# ML estimates for possibly hypothetical materials

ML-HSE06 run on amorphous As40Ga22Te25Se13 (remark: a learned potential made the glass) finished: predicted gap without tail states = 1.7 eV
ML-r2SCAN+D3 run on amorphous Ga12S88 (remark: a learned potential made the glass) finished: predicted gap without tail states = 1.8 eV
ML-HSE06 run on amorphous Al63Si33Ti4 oxynitride with 23% N (remark: a learned potential made the glass) finished: predicted gap with tail states = 3.7 eV
ML-r2SCAN run on amorphous Al52Si27La21 oxide (remark: a learned potential made the glass) finished: predicted gap with tail states = 4.3 eV
ML-HSE06 run on a-Si0.7Sr0.14Mg0.08Y0.08O1.202N0.359 (remark: a learned potential made the glass) finished: predicted gap with tail states = 4.6 eV
ML-r2SCAN run on amorphous Si64Au36 oxide (remark: a learned potential made the glass) finished: predicted gap with tail states = 3.0 eV
ML-HSE06 run on amorphous Si23Se39Te38 (remark: a learned potential made the glass) finished: predicted gap without tail states = 2.0 eV
ML-r2SCAN run on amorphous 26.6Ta2O5·32.9SiO2·30.4SrO·10.1TiO2 (remark: a learned potential made the glass) finished: predicted gap with tail states = 3.6 eV
ML-HSE06 run on a-GeO1.085N0.61 (remark: a learned potential made the glass) finished: predicted gap with tail states = 3.3 eV
ML-r2SCAN run on amorphous Ti46La30Sc24 oxide (remark: a learned potential made the glass) finished: predicted gap with tail states = 3.4 eV
ML-HSE06 run on a-Ge20Sb34Te46 (remark: a learned potential made the glass) finished: predicted gap without tail states = 1.2 eV
ML-r2SCAN+D3 run on a-Sb12Se88 (remark: a learned potential made the glass) finished: predicted gap without tail states = 1.3 eV
ML-HSE06 run on amorphous 29.5Ta2O5·48.5MgO·22Al2O3 (remark: a learned potential made the glass) finished: predicted gap with tail states = 5.0 eV
ML-r2SCAN run on amorphous 30.4Al2O3·56.8TiO2·4.7Ta2O5·8.1SiO2 (remark: a learned potential made the glass) finished: predicted gap with tail states = 3.0 eV
ML-HSE06 run on a-Si23Te51Se26 (remark: a learned potential made the glass) finished: predicted gap without tail states = 1.9 eV
ML-r2SCAN run on amorphous Si75Ti25 oxynitride with 33% N (remark: a learned potential made the glass) finished: predicted gap with tail states = 2.0 eV
ML-r2SCAN run on a-Si0.36Al0.34Sc0.23Mg0.07O0.823N0.548 (remark: a learned potential made the glass) finished: predicted gap with tail states = 3.0 eV
ML-r2SCAN+D3 run on a-Ge19Se77S4 (remark: a learned potential made the glass) finished: predicted gap without tail states = 1.8 eV
ML-r2SCAN run on amorphous Si45Sr33La22 oxide (remark: a learned potential made the glass) finished: predicted gap with tail states = 4.3 eV
ML-HSE06 run on amorphous 79.5SiO2·10.2Al2O3·10.2Ta2O5 (remark: a learned potential made the glass) finished: predicted gap with tail states = 5.0 eV
ML-r2SCAN+D3 run on a-Ga14Te71S15 (remark: a learned potential made the glass) finished: predicted gap without tail states = 0.9 eV
ML-r2SCAN run on a-La0.53Si0.32Y0.15O0.883N0.518 (remark: a learned potential made the glass) finished: predicted gap with tail states = 2.9 eV
ML-r2SCAN run on amorphous 30.7Ta2O5·57.1SiO2·12.1La2O3 (remark: a learned potential made the glass) finished: predicted gap with tail states = 3.9 eV
ML-r2SCAN+D3 run on a-Ge30Si12Te35S23 (remark: a learned potential made the glass) finished: predicted gap without tail states = 1.3 eV